Learned estimates of DFT results

compound	symmetry	theory	result
AlMgLiF₆	P321, No. 150	ML-r2SCAN	ε_elec from r2SCAN 1.96
NiUO₄	C2/m, No. 12	ML-HSE06, on the structure from r²SCAN+U	optical dielectric constant ε_∞ calculated with HSE06 5.06
ordered Cd₀.₁₂₅Zn₀.₈₇₅S	F4̄3m, No. 216	ML-r2SCAN	ε_elec from r2SCAN 5.49
Fe₄MnMgO₈	R3m, No. 160	ML-HSE06	electronic contribution to the dielectric constant 4.85
In₂AlYN₄	P2₁/m, No. 11	ML-HSE06	electronic contribution to the dielectric constant 5.87
MgCa₂Si₂Te₇	P4̄, No. 81	ML-r2SCAN	electronic contribution to the dielectric constant 7.10
Rb₂SeO₃	P1, No. 1	ML-r2SCAN	ε_elec from r2SCAN 2.54
Cu₅VRb₂As₂O₁₄	P2₁2₁2₁, No. 19	ML-r2SCAN	ε_elec from r2SCAN 3.98
WBe₂BaN₄	P6̄, No. 174	ML-r2SCAN	electronic contribution to the dielectric constant 5.62
Be₃Mg₃Rb₂Cs₂S₈	Fmmm, No. 69	ML-HSE06	electronic contribution to the dielectric constant 3.57
lapieite (NiCuSbS₃)	-	ML-HSE06	electronic contribution to the dielectric constant 13.5
lithium iodide	P3₂21, No. 154	ML-r2SCAN	ε_elec from r2SCAN 3.24
Sr₆Fe₂SbWO₁₄	P1, No. 1	ML-HSE06	electronic contribution to the dielectric constant 4.31
HgC₄N₂H₄Cl₂	P2₁/c, No. 14	ML-r2SCAN	ε_elec from r2SCAN 3.37
MgSb2Se2S2	C2/m	ML-r2SCAN	electronic contribution to the dielectric constant 8.9
ScB₃O₆	C2/c, No. 15	ML-HSE06	electronic contribution to the dielectric constant 2.98
GaTmO₃	P6₃cm, No. 185	ML-r²SCANh	electronic contribution to the dielectric constant 3.71
MoZrSc₂O₈	Cmmm, No. 65	ML-r2SCAN	electronic contribution to the dielectric constant 5.39
ordered Ga₁.₂Al₀.₈O₃	C2/m, No. 12	ML-HSE06	electronic contribution to the dielectric constant 3.24
Ge₃AsO₄F₃	R3, No. 146	ML-r2SCAN	electronic contribution to the dielectric constant 2.88
Hg₇Ag₃In₃Na₂S₁₄	C2/m, No. 12	ML-r2SCAN	ε_elec from r2SCAN 7.34
C₆H₂₀N₄Si	P1̄, No. 2	ML-HSE06	electronic contribution to the dielectric constant 2.47
Rb2Co3S4	Ibam	ML-HSE06	electronic contribution to the dielectric constant 4.78
ordered Zn₀.₇₅Cd₀.₂₅Te	P4̄3m, No. 215	ML-r2SCAN	ε_elec from r2SCAN 7.73
K₂Ge₆O₁₃	C2/m, No. 12	ML-r²SCANh	electronic contribution to the dielectric constant 2.99
CaNaPrPtO5	Pnnn	ML-HSE06	electronic contribution to the dielectric constant 4.39
Zr₂MnS₆	P3̄m1, No. 164	ML-r²SCAN+U+rVV10 and HSE06	electronic contribution to the dielectric constant 9.9
Ce2TeS6	P42/mnm	ML-HSE06	electronic contribution to the dielectric constant 9.4
In₇Se₁₀	R32, No. 155	ML-r2SCAN	electronic contribution to the dielectric constant 6.36
InAsTe₃	Cmc2₁, No. 36	ML-r2SCAN	ε_elec from r2SCAN 18.6
GaLuSrSiO₆	P2₁/c, No. 14	ML-r2SCAN	ε_elec from r2SCAN 3.27
vanadyl phosphate	P2₁/c, No. 14	ML-r2SCAN	electronic contribution to the dielectric constant 4.07